Estimated by a model fitted to DFT

compound, symmetry, case, method, remark, result
Cu2O, Pn-3m, "F migration by the interstitial mechanism, cuprite, charge +1", ML-DFT (r2SCAN), -, migration barrier 0.78 eV
c-boron nitride, -, Li(i)–Be(i) pair, ML-hybrid DFT (HSE06), shallow levels aren't counted, transition level above valence band (+3/+1) 2.92 eV
diamond cubic elemental silicon, -, Cr(i)–Ag(Si) pair, surrogate hybrid DFT (HSE06), -, binding energy (positive if they attract) (between neutral defects) 1.76 eV
MgO, Fm-3m, "Ti migration by the interstitial mechanism, rock-salt, charge +1", surrogate DFT (r2SCAN), -, migration barrier 1.01 eV
monoclinic gallium sesquioxide, -, Sr(Ga)–Fe(Ga) pair, ML-hybrid DFT (HSE06), -, binding energy (positive if they attract) (Fe_Ga(0) + Sr_Ga(-1) → Fe_Ga–Sr_Ga(-1)) 0.07 eV
monoclinic hafnium(IV) oxide, -, N(i)–Ca(Hf) pair, surrogate hybrid DFT (HSE06), -, binding energy (positive if they attract) (Ca_Hf(0) + N_i(+3) → Ca_Hf–N_i(+3)) 1.04 eV
tetragonal strontium titanium trioxide, No. 140, Fe(i)–Zr(Sr) pair, estimated hybrid DFT (HSE06), shallow levels aren't counted, transition level above valence band (+1/0) 3.35 eV
boron monoarsenide, No. 216, "diffusion of boron-site hafnium via boron vacancies, zinc-blende, -4 charge state", ML-predicted hybrid DFT (HSE06), -, migration barrier 3.84 eV
cubic indium monophosphide, No. 216, complex formed by a vanadium interstitial and tungsten at the indium position, ML-estimated hybrid DFT (HSE06), -, binding energy (positive if they attract) (W_In(0) + vanadium_i(0) → W_In–vanadium_i(0)) 1.19 eV
columbium, No. 229, "migration of the helium interstitial, bcc", ML-estimated DFT (r2SCAN), -, migration barrier 0.12 eV
2H-tungsten(IV) selenide, -, C(i)–P(Se) pair, ML-predicted hybrid DFT (HSE06), shallow levels aren't counted, transition level above valence band (0/-1) 1.4 eV
alpha-tin(II) oxide, -, Li(i)–Ti(Sn) pair, ML-hybrid DFT (HSE06), -, binding energy (positive if they attract) (Ti_Sn(0) + Li_i(+1) → Ti_Sn–Li_i(+1)) 0.04 eV